amorphous Hf45Ni31Ti24 oxide by ML-r2SCAN+rVV10 (remark: a learned potential made the glass) -> formation energy -3.2 eV/atom
amorphous Hf–Ba–Zr–O (28.9 at.% Hf, 3.1 at.% Ba, 2.4 at.% Zr and 65.6 at.% O) by ML-r2SCAN+rVV10 (remark: a learned potential made the glass) -> formation energy -3.7 eV/atom
amorphous In–Nb–Ge–O (18.1 at.% In, 9.7 at.% Nb, 6.9 at.% Ge and 65.3 at.% O) by ML-r2SCAN+rVV10 (remark: a learned potential made the glass) -> formation energy -2.1 eV/atom
amorphous Sb33Si16Se41Te10 by ML-r2SCAN+rVV10 (remark: a learned potential made the glass) -> formation energy -0.2 eV/atom
amorphous Ta90In6Hf4 oxide by ML-r2SCAN+rVV10 (remark: a learned potential made the glass) -> formation energy -3.0 eV/atom
amorphous Si–Mg–B–O–N (21.8 at.% Si, 19.2 at.% Mg, 2.6 at.% B, 35.5 at.% O and 20.9 at.% N) by ML-r2SCAN+rVV10 (remark: a learned potential made the glass) -> formation energy -2.2 eV/atom
amorphous Sn–In–Zn–O (20.3 at.% Sn, 14.2 at.% In, 1.8 at.% Zn and 63.7 at.% O) by ML-r2SCAN+rVV10 (remark: a learned potential made the glass) -> formation energy -1.8 eV/atom
amorphous S34Zn34Ga32 oxide by ML-r2SCAN+rVV10 (remark: a learned potential made the glass) -> formation energy -1.9 eV/atom
amorphous Zn–Mg–Ga–In–O (30.1 at.% Zn, 9.1 at.% Mg, 5.3 at.% Ga, 3.3 at.% In and 52.2 at.% O) by ML-r2SCAN+rVV10 (remark: a learned potential made the glass) -> formation energy -1.9 eV/atom
MoFeNb glass (atomic ratio Mo:Fe:Nb = 49:43:8) by ML-r2SCAN (remark: a learned potential made the glass) -> formation energy 0.3 eV/atom
amorphous SiBOH (atomic ratio Si:B:O:H = 52:13:9:26, 1.870 g/cc) by ML-r2SCAN+rVV10 (remark: a learned potential made the glass) -> formation energy -0.2 eV/atom
amorphous Sn52In48 oxide by ML-r2SCAN+rVV10 (remark: a learned potential made the glass) -> formation energy -1.8 eV/atom
amorphous AgAlSe (atomic ratio Ag:Al:Se = 29:8:63) by ML-r2SCAN+rVV10 (remark: a learned potential made the glass) -> formation energy -0.1 eV/atom
NiTiB glass (atomic ratio Ni:Ti:B = 67:22:11) by ML-r2SCAN (remark: a learned potential made the glass) -> formation energy -0.3 eV/atom
amorphous W56Al27La17 oxide by ML-r2SCAN+rVV10 (remark: a learned potential made the glass) -> formation energy -2.7 eV/atom
amorphous Hf oxynitride with 72% N by ML-r2SCAN+rVV10 (remark: a learned potential made the glass) -> formation energy -2.3 eV/atom